Properties predicted by machine learning:

Ge2OSeS2 in P-4n2 by ML-hybrid DFT (HSE06) -> predicted smallest valence-to-conduction band separation at the same k-point 2.24 eV
orthorhombic dicesium trisulfide in Cmc2$_{1}$, no. 36 by ML-r²SCAN+rVV10 -> predicted smallest valence-to-conduction band separation at the same k-point 1.64 eV
rhombohedral NaZnCl$_{3}$ in R$\bar{3}$, no. 148 by ML-r²SCAN+rVV10 -> predicted smallest valence-to-conduction band separation at the same k-point 4.99 eV
rhombohedral BaFe$_{2}$HfO$_{6}$ in R3, no. 146 by ML-hybrid DFT (HSE06) -> predicted smallest valence-to-conduction band separation at the same k-point 3.62 eV